Machine-learning estimates, not calculations

| crystal | space group | system | method | remark | result |
|---|---|---|---|---|---|
| rutile TiO2 | P42/mnm | complex formed by Mg replacing Ti and S replacing O (MgTi–SO) | ML-predicted HSE06 | shallow levels aren't counted | (2+/0) level relative to the valence band maximum 1.48 eV |
| baddeleyite (ZrO2) | - | complex formed by Ti replacing Zr and interstitial Cu (Ti_Zr–Cu_i) | surrogate HSE06 | shallow levels aren't counted | (-/2-) level relative to the valence band maximum 4.96 eV |
| α-Al2O3 | R-3c | complex formed by Be replacing Al and Be replacing Al (BeAl–BeAl) | surrogate HSE06 | shallow levels aren't counted | (0/-) level relative to the valence band maximum 1.63 eV |
| ZrHfO4 | Pc | complex formed by S replacing O and Si replacing O (SO–SiO), ordered alloy phase | ML-HSE06 | shallow levels aren't counted | (6+/4+) level relative to the valence band maximum 2.42 eV |
| LaAlO3 | R-3c | Hf migration by the interstitial mechanism, rhombohedral, charge +2 | ML-estimated r2SCAN | - | migration barrier 1.75 eV |
| Ge | - | complex formed by a substitutional S dopant and interstitial Ge (S_Ge–Ge_i) | ML-estimated HSE06 | - | binding energy for neutral defects (energy released on pairing) 1.35 eV |
| 2H-MoS2 | P63/mmc | Si on Mo's site next to interstitial Co | surrogate HSE06 | shallow levels aren't counted | (0/-) level relative to the valence band maximum 0.29 eV |
| hexagonal La2O3 | - | O-vacancy-assisted migration of O-site I, triply positive | ML-estimated HSE06 | - | migration barrier 1.95 eV |
| SiO2 | P3221 | N migration by the interstitial mechanism, α-quartz, charge +3 | surrogate r2SCAN | - | migration barrier 1.33 eV |
| MgO | Fm-3m | B on Mg's site next to Y on Mg's site | ML-predicted HSE06 | - | binding energy for (B_Mg-Y_Mg)^{2-} from B_Mg^{2-} + Y_Mg^{0} (energy released on pairing) 1.84 eV |
| AlN | - | complex formed by Sb replacing Al and Ti replacing Al (SbAl–TiAl) | estimated HSE06 | - | binding energy for neutral defects (energy released on pairing) 0.6 eV |
| AlAs | - | As-vacancy-assisted migration of As-site Cl, singly negative | ML-r2SCAN | - | migration barrier 2.73 eV |
| 2H-WSe2 | P63/mmc | Ca on W's site next to S on Se's site | ML-predicted HSE06 | - | binding energy for (Ca_W-S_Se)^{-} from Ca_W^{-} + S_Se^{0} (energy released on pairing) 0.44 eV |
| zircon-type ZrSiO4 | - | migration of the Pd interstitial, net charge 0 | surrogate HSE06 | - | migration barrier 0.09 eV |
| zinc-blende ZnSe | F-43m | Hf on Zn's site next to S on Se's site | estimated HSE06 | shallow levels aren't counted | (+/0) level's depth below the conduction band minimum 0.38 eV |
| diamond cubic Si | Fd-3m | Ag on Si's site next to Sn on Si's site | ML-predicted HSE06 | - | binding energy for (Ag_Si-Sn_Si)^{-} from Ag_Si^{-} + Sn_Si^{0} (energy released on pairing) 0.31 eV |